# Learned estimates of DFT results for possibly hypothetical materials

According to ML-r²SCAN+rVV10, La6GeBi2Te3 [C2/m] has a predicted bandgap energy of 0.00 eV.